Machine-learning estimates, not calculations

- ScSe(100) [Fm-3m] covered by NbN(10-12) [P-6m2]: surrogate r2SCAN+rVV10 work of separation (WoS) 2.7 J m-2
- Pr(0001) [P6₃/mmc] covered by FeCo(110) [Pm-3m]: surrogate r2SCAN+rVV10 work of separation (WoS) 3.31 J m-2
- I41md NbAs(103) on Ibam SiS2(010): surrogate r2SCAN+rVV10 (remark: this method failed a lab check: work of separation) work of separation (WoS) 0.29 J m-2
- P63/mmc Ti3SiC2(0001) on P63/mmc Ta2GaC(0001): surrogate r2SCAN+rVV10 work of separation (WoS) 5.97 J m-2
- P63/mcm Zr5Al3C(0001) on I4/mcm KInTe2(100): surrogate r2SCAN+rVV10 (remark: this method failed a lab check: work of separation) work of separation (WoS) 1.43 J m-2
- PdHg(101) [P4/mmm] covered by La(0001) [P6₃/mmc]: surrogate r2SCAN+rVV10 work of separation (WoS) 2.49 J m-2
- interface between Re(0001) and PtSi(111): surrogate r2SCAN+rVV10 (remark: this method has passed no lab check, and failed one on pairs that react) interfacial cleavage energy 3.51 J m-2
- Ag₂BaSnSe₄(010) [I222] covered by Mg(10-10) [P6₃/mmc]: surrogate r2SCAN+rVV10 (remark: this method failed a lab check: work of separation) work of separation (WoS) 1.19 J m-2
- Na₃P(0001) [P6₃/mmc] covered by AlF₃(0001) [R-3c]: surrogate r2SCAN+rVV10 work of separation (WoS) 1.64 J m-2
- Nb(110) on Nb-ended Nb2AlC(0001) (211 MAX structure): surrogate r2SCAN+rVV10 (remark: this method has passed no lab check, and failed one on pairs that react) interfacial cleavage energy 5.11 J m-2
- BeO(10-10) [P6₃mc] covered by LaSeF(10-10) [P6₃/mmc]: surrogate r2SCAN+rVV10 work of separation (WoS) 1.12 J m-2
- ZnO(10-10) [P6₃mc] covered by V(110) [Im-3m]: surrogate r2SCAN+rVV10 (remark: this method failed a lab check: work of separation) work of separation (WoS) 3.01 J m-2